ML-HSE06 + spin-orbit coupling gives the CdTe/Hg0.375Cd0.625S0.25Te0.75 heterojunction (substrate: CdTe(001)) (remark: this method failed a lab check) an electron barrier from the first layer into the second of -0.68 eV.
ML-HSE06 + spin-orbit coupling predicts that the InAlAs (18.75% In)/AlGaP (31.25% Al) heterojunction (substrate: In0.25Ga0.75P(110)) (remark: this method failed a lab check) has an electron barrier from the first layer into the second of 0.33 eV.